Formula; Symmetry; Case; Functional; Remark; Result
Zn3BeO4; I-42m; -; ML-r2SCAN meta-GGA; -; high-frequency dielectric constant 3.87
GaBi3Se6S; P-1; -; ML-r2SCAN+rVV10; -; hole effective mass m_h* 0.88 m_e
a-Al39.2Y0.8O60; -; -; ML-r2SCAN+rVV10; a learned potential made the glass; ΔE_f -3.24 eV/atom
BaLaSbO5; P212121; Sb antisite on the Ba site (Sb_{Ba}); ML-r2SCAN with HSE06 band edges; further charges may be stable; donor level (+/0) above E_v 3.14 eV
Hf4Co3Ru; I4/mmm; -; ML-r2SCAN meta-GGA; -; enthalpy of formation -0.51 eV/atom
a-Hf24.3Ge9O66.7; -; -; ML-r2SCAN+rVV10; a learned potential made the glass; Young's modulus E 125 GPa
cubic Na(110) on tetragonal CuGaS2(101), lattice match 2; -; -; ML-r2SCAN+rVV10; this method failed a lab check; interface separation energy 1.10 J m⁻²
monolayer α-In2Se3 (tetrahedral In down) on W(110); -; -; ML-r2SCAN+rVV10 with HSE06 band edges; this method failed a lab check; electron injection barrier 0.49 eV